Estimated by a model fitted to DFT

CaCN2(01-12)/Ba2ZnBi2(011) by ML-estimated r²SCAN+rVV10 → work of separation 0.4 J/m²
Fm-3m LaSb(100) on P63/m PrBr3(11-20) by ML-estimated r²SCAN+rVV10 (remark: this method failed a lab check: work of separation) → work of separation 0.3 J/m²
ZrPtGe(001)/Pm(0001) by ML-estimated r²SCAN+rVV10 → work of separation 3.3 J/m²
Ta2GaC(0001)/RbDyO2(0001) by ML-estimated r²SCAN+rVV10 (remark: this method failed a lab check: work of separation) → work of separation 0.5 J/m²
SnTe(111)/Bi2Te3(0001) by ML-estimated r²SCAN+rVV10 → work of separation 0.4 J/m²
Nb2Se3(10-1)/CaCrO4(101) by ML-estimated r²SCAN+rVV10 (remark: this method failed a lab check: work of separation) → work of separation 0.5 J/m²
CuTe(001)/Ag2BaGeS4(110) by ML-estimated r²SCAN+rVV10 (remark: this method failed a lab check: work of separation) → work of separation 0.5 J/m²
I41/amd WB(001) on P6/mmm TaB2(10-11) by ML-estimated r²SCAN+rVV10 → work of separation 3.8 J/m²
NbAu2(11-20)/NdRhO3(100) by ML-estimated r²SCAN+rVV10 (remark: this method failed a lab check: work of separation) → work of separation 3.1 J/m²
Bi(0001)/C-terminated Ti3AlC(001) stack by ML-estimated r²SCAN+rVV10 (remark: this method has passed no lab check, and failed one on pairs that react) → work of separation 1.6 J/m²
ScPd3(111)/SnNb2O6(100) by ML-estimated r²SCAN+rVV10 (remark: this method failed a lab check: work of separation) → work of separation 1.6 J/m²
P4/mbm Hf3Si2(111) on Im-3m Mo(110) by ML-estimated r²SCAN+rVV10 → work of separation 4.4 J/m²
Cmcm TaB(010) on P21/m Zn3Mo2O9(10-2) by ML-estimated r²SCAN+rVV10 (remark: this method failed a lab check: work of separation) → work of separation 2.7 J/m²
Li(110)/YGa2(10-11) by ML-estimated r²SCAN+rVV10 → work of separation 1.7 J/m²
Ag(110)/SrSn2As2(0001) by ML-estimated r²SCAN+rVV10 → work of separation 1 J/m²
HfH2(101)/TaSb2(001) by ML-estimated r²SCAN+rVV10 → work of separation 2.5 J/m²
ErAs(100)/InGaO3(0001) by ML-estimated r²SCAN+rVV10 (remark: this method failed a lab check: work of separation) → work of separation 1.2 J/m²
rhombohedral Ga2O3(01-12)/Fe2O3(01-12) by ML-estimated r²SCAN+rVV10 → work of separation 3.2 J/m²
Sr2TiO4(001)/Cu2S(100) by ML-estimated r²SCAN+rVV10 → work of separation 0.6 J/m²
P4/mmm MnIr(110) on P-3m1 MgCl2(0001) by ML-estimated r²SCAN+rVV10 (remark: this method failed a lab check: work of separation) → work of separation 0.3 J/m²
SrO(100)/Cs2PbCl6(110) by ML-estimated r²SCAN+rVV10 → work of separation 0.6 J/m²
Pnnm Pd2B(101) on P-43m Cu3NbS4(110) by ML-estimated r²SCAN+rVV10 (remark: this method failed a lab check: work of separation) → work of separation 1.2 J/m²
WSe2(0001)/Ba3P2O8(0001) by ML-estimated r²SCAN+rVV10 → work of separation 0.3 J/m²
P63/mmc Cd(0001) on P4/mbm KAlF4(001) by ML-estimated r²SCAN+rVV10 (remark: this method failed a lab check: work of separation) → work of separation 0.2 J/m²
TiO2(101) (I4_1/amd)/Sb2Te2Se(0001) by ML-estimated r²SCAN+rVV10 → work of separation 0.3 J/m²
P21/m PbTi3O7(001) on P42/mnm ZnSb2O6(100) by ML-estimated r²SCAN+rVV10 → work of separation 0.8 J/m²
Mo5Si3(110)/WC(11-20) by ML-estimated r²SCAN+rVV10 → work of separation 4.5 J/m²
Mo2C(101)/Lu(10-11) by ML-estimated r²SCAN+rVV10 → work of separation 4.3 J/m²
I4/mmm WSi2(001) on P63/mmc MnTe(10-12) by ML-estimated r²SCAN+rVV10 (remark: this method failed a lab check: work of separation) → work of separation 1.3 J/m²
SrMg2Bi2(0001)/RbO(011) by ML-estimated r²SCAN+rVV10 → work of separation 0.4 J/m²
YbPd(111)/CaGa2As2(10-14) by ML-estimated r²SCAN+rVV10 (remark: this method failed a lab check: work of separation) → work of separation 1.8 J/m²
Cr(110)/β-silicon nitride-structured Si3N4(0001) stack by ML-estimated r²SCAN+rVV10 (remark: this method failed its lab check) → work of separation 3.3 J/m²